Estimates, from a fitted model

For each compound: ML-estimated band gap [electron volts]; ML-estimated enthalpy of formation from the elements [eV/atom]; ML-estimated bulk modulus [gigapascals]
CaGa₀.₄₂Al₀.₅₈F₅: 9.98, -3.8, 70
Rb2ZrCl4H0.2Br1.8: 3.78, -2.1, 13.9
BaAg₂PbSe₄ (I222, orthorhombic): 1.14, -0.74, 34.7
Ca₃Te₂Cl₂: 3.40, -2.2, 35.5
K₂Dy₂Hf₃O₁₀: 5.27, -3.5, 143
Mg2Sn0.71Si0.29: 0.46, -0.26, 45.4
K₂Ca₂O₃: 4.74, -2.4, 59
BrHoTe: 2.07, -1.8, 24.7
K₂Co₃NiPdF₁₂: 3.34, -2.4, 65
OsGe₂: 0.38, -0.10, 193
Ga₂Se₁.₂S₁.₈: 2.68, -0.9, 44.1
K₀.₉Rb₀.₁SbS₂: 1.91, -0.8, 17.7
SmSbSeBr₄: 2.15, -1.4, 21.1
Mg₂GeS₄: 3.15, -1.2, 56
CsGa₀.₁₇In₀.₈₃O₂: 3.49, -1.8, 67
GaInSe₂Sn₄Te₅: 0.43, -0.38, 35.7
RbIn0.2Ga0.8Se2: 2.52, -1.1, 22.7
YbCu₇Se₅I: 1.05, -0.52, 61
HAsO: 3.71, -0.71, 14.9
CsSc₃Se₆: 1.12, -1.7, 43.8
Ba₅Nb₄S₁₅: 1.42, -1.7, 49.7
TlHg₃P₂Cl₃: 2.08, -0.57, 30.9
Ba₆LiAl₅Te₂S₁₂: 3.27, -1.9, 41.7
NbSn₀.₉Pb₀.₁Ir: 0.83, -0.51, 171
Cs₂Se: 3.26, -1.3, 13.8
LaSc₃Se₆: 1.14, -2.0, 69
Cs3Nb2AsS11 (Cc): 2.00, -1.0, 16.7
K3Li4Al7O14: 6.88, -3.0, 85
CsGa₂CuTe₄: 1.11, -0.61, 23.8
Ca₃Al₁.₅Ga₀.₅N₄: 3.38, -1.3, 116
Hf₃Ge₄Te₁₄: 0.52, -0.51, 29.0
In₀.₀₇Ga₀.₉₃P: 2.24, -0.50, 84